# Machine-learning estimates for possibly hypothetical materials (not first-principles results)

When BiTiO3Br in C2/m is calculated with ML-r2SCAN+rVV10, the predicted band gap is 2.67 eV.